{"compound": "ZnCr₂O₄(100) (Fd3̄m) on top of CdSe(101̄0) (P6₃mc)", "method": "ML-r2SCAN+rVV10 with HSE06 band edges", "valence-band edge of the film above that of the substrate [eV]": -1.19}
{"compound": "PbS(111) (Fm3̄m) on top of CdTe(111)A (F4̄3m), coincidence cell 4", "method": "ML-r2SCAN+rVV10 with HSE06 band edges", "valence-band edge of the film above that of the substrate [eV]": 0.51}